Estimated by a model fitted to DFT

When the nearest-neighbour pair of the As_C substitutional defect and Si occupying one C site in 4H-SiC (P63mc) is calculated with ML-predicted HSE06, the binding energy (positive if they attract) (As_C(+1) + Si_C(0) → As_C–Si_C(+1)) is -0.07 eV.
We ran estimated HSE06 on the first-neighbour pair formed by a single Br atom replacing O and one Na atom in place of a host Al atom in α-Al2O3 and found that its defect-pair binding energy for Br_O(+2) + Na_Al(+2) → Br_O–Na_Al(+4) is 1.35 eV.